Estimated by a model fitted to DFT

Crystal, Theory, Remark, Work of separation [J/m²]
CuCrO2(1-102) (R-3m) deposited on TlSe(211) (I4/mcm), ML-predicted r2SCAN+rVV10, -, 0.77
NbPd3(001) (I4/mmm) deposited on LaCuOSe(101) (P4/nmm), ML-predicted r2SCAN+rVV10, this method failed a lab check: work of separation, 2.33